Estimates, from a fitted model

# ML-estimated Debye temperature θ_D [kelvin]; ML-estimated shear modulus [gigapascals]
Te0.4Pb0.6Sn0.11Se0.89 | 150 15.4
As2BIr2 | 290 71
TiSiO4 | 730 89
InRhY | 240 34.2
EuTi13 | 340 40.3
Re1.79Ge3Mo3.21 (I4/mcm) | 370 104
TiSbAu | 230 38.1
PdCo4Y (P6/mmm) | 360 57
Al0.99Ga0.01NaSi | 380 22.8
Pb2Ag2NiSe2O2 | 170 25.1
YSb12Os4 | 270 57
La0.77Ce0.23Sn3 | 200 25.6
Ga2Mo2TaC | 340 93
Cs3Si2 | 130 6.1
Lu0.94Ir2.4Rh1.6Sb12.07 | 250 55
ZnIr (Pm-3m) | 330 86
Fe1.19Ir0.81 | 350 90
Ni2Al2CeB | 420 73
Ce0.92La0.08Sc0.88Sb | 230 32.1
Ta9.9Nb0.1H11O3 | 360 77
Fe0.2Rh1.8 | 440 134
Hf0.65Co0.35 | 210 33.7
Cs2SiH4 | 160 5.9
TaTe5Rh | 170 21.2